Formula	Space group	System	Theory	Remark	Result
Gd3AsO7	Cmcm	(011) surface	ML-r²SCAN	-	ionization energy 6.12 eV
Cu2MoO3	P-1	(001) surface	ML-r²SCAN	-	work function 4.77 eV
YSc2PdO	P4/mmm	-	ML-r²SCAN	-	formation energy -1.63 eV per atom
Ni-Nb-Sn compound Ni2NbSn	Fm-3m	-	ML-r²SCAN	without LO-TO splitting	highest zone-center phonon 193 cm⁻¹